Estimates, from a fitted model

# ML-estimated lattice constant a [nm]; ML-estimated thermal conductivity λ [W m⁻¹ K⁻¹]
tetragonal FeH<sub>9</sub>C<sub>3</sub> (P4<sub>2</sub>/n, tetragonal) is 0.837 3.5
tetragonal CoRu<sub>8</sub> (I4/mmm, tetragonal) is 0.4805 59
tetragonal Li<sub>8</sub>N<sub>2</sub>S (I4<sub>1</sub>md, tetragonal) is 0.5926 2.9
AgTbF4 (I41/a) is 0.4993 1.4
ZrBi2AuS2 (I-42d) is 0.6274 0.8
tetragonal Y<sub>6</sub>MgGe<sub>4</sub>Al<sub>7</sub>Rh<sub>2</sub> (P4/mbm, tetragonal) is 0.829 13
cubic GaEr<sub>3</sub>N (Pm-3m, cubic) is 0.4656 17
Tm12Fe2.8Pb2.2 (I4/mmm) is 1.005 1.1
tetragonal BiV<sub>2</sub>NdSe<sub>8</sub> (I4<sub>1</sub>/amd, tetragonal) is 0.851 0.77
tetragonal Cr<sub>2.87</sub>Pt<sub>3.13</sub>P (P4/mmm, tetragonal) is 0.5999 4.3
tetragonal Si<sub>1.65</sub>Bi<sub>0.35</sub>Pd (I4/mcm, tetragonal) is 0.715 12
tetragonal RhIrBi<sub>2</sub>Zr<sub>2</sub> (I-42d, tetragonal) is 0.640 4.5
PbFCl-type CeBrO is 0.4045 2.5
tetragonal LaMo<sub>2</sub>As<sub>2</sub> (I4/mmm, tetragonal) is 0.4001 10
trigonal TmNaF<sub>4</sub> (P3<sub>2</sub>, trigonal) is 0.6227 3.2
cubic Au<sub>2</sub>RhCe (Fm-3m, cubic) is 0.5628 17
cubic CuGa<sub>2</sub>S<sub>4</sub> (Fd-3m, cubic) is 0.863 2.2
LuNd4Zn3O12 (Pn-3) is 0.809 2.4
tetragonal Sn<sub>8</sub>Sr<sub>13</sub>Ge<sub>6</sub>As<sub>22</sub> (I-42m, tetragonal) is 0.872 1.1
tetragonal SbPd<sub>8</sub> (I4/mmm, tetragonal) is 0.756 25
cubic CrNaK<sub>2</sub>Cl<sub>6</sub> (Fm-3m, cubic) is 0.997 1.0
rhombohedral AgBiSe<sub>3</sub> (R-3, rhombohedral) is 0.5829 0.48
rhombohedral PdCaCl<sub>6</sub> (R-3, rhombohedral) is 0.737 1.4
MnSn0.75Bi0.25 (P63/mmc) is 0.5303 5.6